Surrogate-model predictions

film of hexagonal GaS (0001) on cubic SrF2 (111); ML-r²SCAN+rVV10; work of separation: 0.23 J m⁻²
film of tetragonal MnF2 (100) on monoclinic Ca3WO6 (10-1); ML-r²SCAN+rVV10; work of separation: 1.56 J m⁻²
film of trigonal Ta2C (0001) on tetragonal SnO (001); ML-r²SCAN+rVV10 (remark: this method failed a lab check: work of separation); work of separation: 1.77 J m⁻²
film of hexagonal NbB2 (10-11) on cubic Ni (111); ML-r²SCAN+rVV10; work of separation: 4.25 J m⁻²
P63/mmc Ru2B3(10-10) on I-42d MgSiAs2(101); ML-r²SCAN+rVV10 (remark: this method failed a lab check: work of separation); work of separation: 2.01 J m⁻²
P4132 Nb3Al2C(110) on C2/c Cu6Sn5(100); ML-r²SCAN+rVV10; work of separation: 2.9 J m⁻²
film of rhombohedral TlBiS2 (0001) on cubic ZrO2 (111); ML-r²SCAN+rVV10; work of separation: 0.27 J m⁻²
Cmcm CaSO4(010) on Fd-3m Y2Ti2O7(100); ML-r²SCAN+rVV10; work of separation: 0.96 J m⁻²